This document contains no calculations or measurements, only machine-learned estimates of what each named method would give. Some random noise has been added.

Evaluating the interface segregation energy (referenced to the dopant inside the semiconductor, negative if the best interface site attracts it) for an interface between a-La₂O₃ and Ge(001) containing a single scandium interstitial (remark: an idealized interface; a learned potential made the glass) with ML-r2SCAN meta-GGA gives -5.5 eV.
Density functional theory with ML-HSE06 hybrid DFT puts the association energy (neutral pair from neutral constituents, positive means attraction) for a complex of the Mn interstitial and substitutional Te in diamond-cubic Ge (Fd3̄m, #227) at about 0.5 eV.
For the relaxed separation work (lower of the values for leaving the impurity on the film or on the substrate) for Re(0001) in contact with rutile-type TiO₂(101) across an interface containing 1.1e15 atoms/cm² of fluorine (remark: this method failed a lab check: a work of adhesion's change between two substrates), the ML-r2SCAN+rVV10 value is 0.72 J/m2.
For the energy of segregation (dopant at the optimal interface site minus dopant in the semiconductor) of the Mo_i defect at the SiGe(110) face beneath a layer of NbGe₂ (remark: an idealized interface), ML-r2SCAN meta-GGA yields -2.7 eV.
Entry for a defect pair in single-layer WSe₂ with an adsorbed vanadium atom next to a single molybdenum adatom: ML-HSE06 hybrid DFT neutral-state binding energy = about 2.0 eV.
Note on an interface between a-La₂O₃ and Si(001) containing copper at an interstitial site (remark: an idealized interface; a learned potential made the glass): segregation energy per atom (most stable interface position minus a position inside the semiconductor) with ML-r2SCAN meta-GGA is 0.30 eV.
For tellurium on the Si sublattice at the buried interface of V₃Ir (relaxed from COD 1523683)-covered Si(001) (remark: an idealized interface), we find the ML-r2SCAN meta-GGA segregation energy (negative when the best interface site is more stable than a site inside the semiconductor) to be -2.40 eV.
ML-r2SCAN+rVV10 | the Pt(111)/rutile-type TiO₂(110) boundary decorated with sulfur at 3.9 atoms per nm² (remark: this method failed a lab check: a work of adhesion's change between two substrates) | relaxed separation work | 0.4 J/m2
ML-r2SCAN meta-GGA | nitrogen at an interstitial site placed at the PtGe (MnP type)-on-Si(001) interface (remark: an idealized interface) | bulk-to-interface transfer energy (dopant energy at the best interface site minus that in the semiconductor) | about -2.1 eV
If ML-HSE06 hybrid DFT is used for the Ta(Si)-As(Si) complex in zinc-blende SiGe (alloy with ordered site occupancy), the resulting E_bind (positive if bound) for neutral defects is 0.7 eV.
Using ML-HSE06 hybrid DFT, we find that the binding energy (positive if they attract) (between neutral defects) for the (V_Zn + Ag_Zn) complex in ZnO is 0.0 eV.
According to ML-r2SCAN+rVV10, the work of separation for an overlayer of Ta(110) on MoN(101̄0) with 9.3e14 sulfur atoms per square centimetre at the buried interface (remark: this method has passed no lab check, and failed one on pairs that react) equals 1.1 J/m2.
In the case of the Cu₃Au(111)/C49-type TiSi₂(111) interface after the addition of 11.7 atoms of boron per square nanometre (remark: not checked against measurements), the relaxed work of adhesion from ML-r2SCAN meta-GGA is about 2.0 J/m2.
The ML-r2SCAN meta-GGA value of the segregation energy per dopant atom for aluminum on a host lattice site at the plane of contact between Er and SiGe(001) (remark: an idealized interface) is -0.6 eV.
The predicted complex binding energy (neutral defects, energy released on pairing) for Li on Ga's site next to Zr on Ga's site in zinc-blende GaP (F-43m), using ML-HSE06 hybrid DFT, is 2.31 eV.
